{"formula": "SbSe₂Zr₂", "sg": "P2₁/m, #11", "xc": "ML-r²SCAN+rVV10", "hyperbolic bandwidth [eV]": 0.019}
{"formula": "PdSi₄Sr", "sg": "Cmcm, #63", "xc": "ML-r²SCAN", "hyperbolic bandwidth [eV]": 0.000}
{"formula": "Ca₂CuPd₅", "sg": "Pbam, #55", "xc": "ML-r²SCAN", "hyperbolic bandwidth [eV]": 0.000}
{"formula": "Ga₄Pt₃Ru", "sg": "R3, #146", "xc": "ML-r²SCAN", "hyperbolic bandwidth [eV]": 0.000}
{"formula": "Ca₆In₅Si", "sg": "Immm, #71", "xc": "ML-r²SCAN", "hyperbolic bandwidth [eV]": 0.000}
{"formula": "Au₄Ba₂PSn₃", "sg": "P-4m2, #115", "xc": "ML-r²SCAN", "hyperbolic bandwidth [eV]": 0.000}
{"formula": "Zr3Sc2Ga6Ru5Rh3", "sg": "C2/m", "xc": "ML-r²SCAN", "hyperbolic bandwidth [eV]": 0.000}
{"formula": "AlAu₁₂CrSr₁₀", "sg": "P-3m1, #164", "xc": "ML-r²SCAN", "hyperbolic bandwidth [eV]": 0.000}
{"formula": "Co₂IrPr₂", "sg": "C2/c, #15", "xc": "ML-r²SCAN", "hyperbolic bandwidth [eV]": 0.000}
{"formula": "CaCuGe", "sg": "P6₃mc, #186", "xc": "ML-r²SCAN", "hyperbolic bandwidth [eV]": 0.123}
{"formula": "O₄TaZr₅", "sg": "C2/m, #12", "xc": "ML-r²SCAN", "hyperbolic bandwidth [eV]": 0.000}
{"formula": "Au₂RuSc₃", "sg": "P4/mmm, #123", "xc": "ML-r²SCAN", "hyperbolic bandwidth [eV]": 0.000}
{"formula": "Ni₂Rh₈Sn", "sg": "C2/m, #12", "xc": "ML-r²SCAN", "hyperbolic bandwidth [eV]": 0.000}
{"formula": "GeRhZn₂", "sg": "I4/mmm, #139", "xc": "ML-r²SCAN", "hyperbolic bandwidth [eV]": 0.004}
{"formula": "ScZn2Sn4Bi5Sb2", "sg": "R3m", "xc": "ML-r²SCAN+rVV10", "hyperbolic bandwidth [eV]": 0.000}
{"formula": "Ca₂Cu₇", "sg": "R-3m, #166", "xc": "ML-r²SCAN", "hyperbolic bandwidth [eV]": 0.000}
{"formula": "BSb₂Zr₆", "sg": "Imm2, #44", "xc": "ML-r²SCAN", "hyperbolic bandwidth [eV]": 0.000}
{"formula": "AlNi₂Pd", "sg": "I4/mmm, #139", "xc": "ML-r²SCAN", "hyperbolic bandwidth [eV]": 0.000}
{"formula": "Be₂Ni₅Zn", "sg": "I4/mmm, #139", "xc": "ML-r²SCAN", "hyperbolic bandwidth [eV]": 0.000}
{"formula": "AgGa₂Mg₅Zn₂", "sg": "P-6m2, #187", "xc": "ML-r²SCAN", "hyperbolic bandwidth [eV]": 0.000}
{"formula": "Bi₂MnPd₉", "sg": "P4/mmm, #123", "xc": "ML-r²SCAN", "hyperbolic bandwidth [eV]": 0.000}
{"formula": "BNRhSr", "sg": "P4/nmm, #129", "xc": "ML-r²SCAN", "hyperbolic bandwidth [eV]": 1.088}
{"formula": "Mg2Nb2GaFeNi6", "sg": "R3m", "xc": "ML-r²SCAN", "hyperbolic bandwidth [eV]": 0.000}
{"formula": "AgCaIrY", "sg": "P4mm, #99", "xc": "ML-r²SCAN", "hyperbolic bandwidth [eV]": 0.000}